amorphous Ta84Al13Mg3 oxide was studied in ML-r2SCAN+rVV10 (remark: a learned potential made the glass), where its energy of formation equals -3.0 eV atom⁻¹.
amorphous Zn67In18Zr15 oxide was studied in ML-r2SCAN+rVV10 (remark: a learned potential made the glass), where its energy of formation equals -2.0 eV atom⁻¹.
Within ML-r2SCAN+rVV10, amorphous Ga37Sn37Te26 oxide (remark: a learned potential made the glass) is found to have an energy of formation of -1.7 eV atom⁻¹.
Within ML-r2SCAN+rVV10, amorphous Al52Si48 oxynitride with 13% N (remark: a learned potential made the glass) is found to have an energy of formation of -2.8 eV atom⁻¹.
Within ML-r2SCAN+rVV10, amorphous Ca45Ti30Y25 oxide (remark: a learned potential made the glass) is found to have an energy of formation of -3.4 eV atom⁻¹.
Within ML-r2SCAN+rVV10, amorphous Ca75As25 oxide (remark: a learned potential made the glass) is found to have an energy of formation of -2.8 eV atom⁻¹.
Within ML-r²SCAN, a-Ni45Au55 (remark: a learned potential made the glass) is found to have an energy of formation of 0.1 eV atom⁻¹.
non-crystalline 84Nb2O5-16Ga2O3 (mol%) was studied in ML-r2SCAN+rVV10 (remark: a learned potential made the glass), where its energy of formation equals -2.7 eV atom⁻¹.
Within ML-r2SCAN+rVV10, non-crystalline 62TeO2-33BaO-5GeO2 (mol%) (remark: a learned potential made the glass) is found to have an energy of formation of -1.8 eV atom⁻¹.
Within ML-r2SCAN+rVV10, non-crystalline Sb34As16Se50 (remark: a learned potential made the glass) is found to have an energy of formation of -0.1 eV atom⁻¹.
Within ML-r2SCAN+rVV10, non-crystalline 53.8ZrO2-29.2TiO2-9.4Al2O3-7.6Ga2O3 (mol%) (remark: a learned potential made the glass) is found to have an energy of formation of -3.3 eV atom⁻¹.
Within ML-r2SCAN+rVV10, non-crystalline 28.8Al2O3-24.8Y2O3-40SiO2-6.4Ga2O3 (mol%) (remark: a learned potential made the glass) is found to have an energy of formation of -3.3 eV atom⁻¹.
Within ML-r2SCAN+rVV10, amorphous Ge39In32Sn21Zn8 oxide (remark: a learned potential made the glass) is found to have an energy of formation of -1.7 eV atom⁻¹.
non-crystalline 71.6SnO2-13.6In2O3-14.8HfO2 (mol%) was studied in ML-r2SCAN+rVV10 (remark: a learned potential made the glass), where its energy of formation equals -2.0 eV atom⁻¹.
Within ML-r2SCAN+rVV10, non-crystalline Sb39As46S15 (remark: a learned potential made the glass) is found to have an energy of formation of 0.1 eV atom⁻¹.
non-crystalline 57.9B2O3-29Al2O3-13.1ZrO2 (mol%) was studied in ML-r2SCAN+rVV10 (remark: a learned potential made the glass), where its energy of formation equals -2.8 eV atom⁻¹.
Within ML-r2SCAN+rVV10, non-crystalline As40Ga25In15Se20 (remark: a learned potential made the glass) is found to have an energy of formation of -0.3 eV atom⁻¹.
non-crystalline 72.7HfO2-10.2Ta2O5-13.6ZrO2-3.4Ga2O3 (mol%) was studied in ML-r2SCAN+rVV10 (remark: a learned potential made the glass), where its energy of formation equals -3.5 eV atom⁻¹.
Within ML-r2SCAN+rVV10, non-crystalline 83ZrO2-17GeO2 (mol%) (remark: a learned potential made the glass) is found to have an energy of formation of -3.3 eV atom⁻¹.
amorphous Y61La17P11N11 oxide was studied in ML-r2SCAN+rVV10 (remark: a learned potential made the glass), where its energy of formation equals -3.6 eV atom⁻¹.
non-crystalline Zr0.94Ti0.06O1.381N0.413 was studied in ML-r2SCAN+rVV10 (remark: a learned potential made the glass), where its energy of formation equals -3.2 eV atom⁻¹.
non-crystalline 63.4B2O3-15.2Al2O3-21.4SiO2 (mol%) was studied in ML-r2SCAN+rVV10 (remark: a learned potential made the glass), where its energy of formation equals -2.7 eV atom⁻¹.
amorphous Sb36As19Si6Se39 was studied in ML-r2SCAN+rVV10 (remark: a learned potential made the glass), where its energy of formation equals -0.1 eV atom⁻¹.
Within ML-r2SCAN+rVV10, non-crystalline 40Nb2O5-39La2O3-21Al2O3 (mol%) (remark: a learned potential made the glass) is found to have an energy of formation of -3.3 eV atom⁻¹.
Within ML-r2SCAN+rVV10, non-crystalline Ge12P49Se18Te21 (remark: a learned potential made the glass) is found to have an energy of formation of 0.1 eV atom⁻¹.
Within ML-r2SCAN+rVV10, non-crystalline 43.2In2O3-26.3Ga2O3-30.5SnO2 (mol%) (remark: a learned potential made the glass) is found to have an energy of formation of -1.8 eV atom⁻¹.
amorphous Si60Co40 oxide was studied in ML-r2SCAN+rVV10 (remark: a learned potential made the glass), where its energy of formation equals -2.6 eV atom⁻¹.
Within ML-r2SCAN+rVV10, amorphous Au oxynitride with 50% N (remark: a learned potential made the glass) is found to have an energy of formation of -0.2 eV atom⁻¹.
Within ML-r2SCAN+rVV10, amorphous Si76B15In9 oxynitride with 20% N (remark: a learned potential made the glass) is found to have an energy of formation of -2.4 eV atom⁻¹.
non-crystalline 84Al2O3-16La2O3 (mol%) was studied in ML-r2SCAN+rVV10 (remark: a learned potential made the glass), where its energy of formation equals -3.3 eV atom⁻¹.
Within ML-r2SCAN+rVV10, non-crystalline Hf0.64Al0.19Lu0.1Y0.07O0.728N0.728 (remark: a learned potential made the glass) is found to have an energy of formation of -2.6 eV atom⁻¹.
Within ML-r2SCAN+rVV10, amorphous Sb44Si28Zn14Sn14 oxide (remark: a learned potential made the glass) is found to have an energy of formation of -1.9 eV atom⁻¹.